Source of all values: a machine-learned model estimating the named method's output, not calculations or measurements. Some random noise has been added.

For Pb(111) bonded to Ti-ended Ti5Si3(10-11) (Mn5Si3 structure) with 0.58 ML of H in between (remark: this method has passed no lab check, and failed one on pairs that react), estimated r2SCAN+rVV10 gives the relaxed work of separation (impurity left on the energetically preferred surface) as 1.3 J/m2.
Estimated HSE06 puts the neutral binding energy (referenced to the two isolated neutral defects, positive if pairing is favoured) for Al at an interstitial site in the first coordination shell of the Cd_Si substitutional defect in Si at 2.4 eV.
The estimated HSE06 number for the binding energy (drop in energy from two distant neutral defects to one neutral pair) of the first-neighbour pair formed by the Cr-on-Ti substitution and one vanadium atom in an interstitial position in tetragonal SrTiO3 is 4.2 eV.
What does estimated HSE06 give for the interstitial binding energy (relative to the existing neutral cluster and a distant neutral interstitial, positive if bound) of an extra Mn atom between lattice sites held at a cluster of one Mg substituted next to a vacancy in Si (Fd-3m)? about 2.59 eV.
Checked the estimated HSE06 attachment energy (one extra neutral interstitial joining a neutral cluster, positive if bound) for one Au atom in an interstitial position trapped by the vacancy-dopant cluster Sb2V in Ge (Fd-3m) and got 3.75 eV.
As for one H atom in place of a host O atom immediately neighbouring the Au-on-Sc substitution in bixbyite Sc2O3 (remark: all defects neutral), the defect-pair binding energy with estimated HSE06 comes out at about 1.0 eV.
For reference, the estimated r2SCAN interfacial segregation energy for Co at an interstitial site at the junction of Mo (bcc) and Si(001) (remark: an idealized interface) is -2.40 eV.
